{"compound": "monolayer h-BN on a PtTe₂ electrode", "method": "ML-r2SCAN+rVV10 with HSE06 band edges", "remark": "this method failed a lab check", "barrier height ΦBn [eV]": 3.18}
{"compound": "monolayer Sb₂Te₃ on a Bi(011̄2) electrode", "method": "ML-r2SCAN+rVV10 with HSE06 band edges", "remark": "this method failed a lab check", "barrier height ΦBn [eV]": -0.15}
{"compound": "monolayer PtTe₂ on a Td-WTe₂ electrode", "method": "ML-r2SCAN+rVV10 with HSE06 band edges", "remark": "this method failed a lab check", "barrier height ΦBn [eV]": 0.82}
{"compound": "monolayer MoSe₂ on a PtTe electrode", "method": "ML-r2SCAN+rVV10 with HSE06 band edges", "remark": "this method failed a lab check", "barrier height ΦBn [eV]": 1.01}